Zn4VCa5 (space group #123)
functional: ML-DFT (r2SCAN)
estimated energy band gap: 0.0 eV